Estimates from a network trained on simulations:

ML-r²SCAN+rVV10 on a learned potential's paths gives Hg diffusion via vacancies in Ag3 Ga2 Hg1 Na3 Se6 [P-1, triclinic] (ion charge: 1, path: the easiest) a migration barrier of 0.70 eV.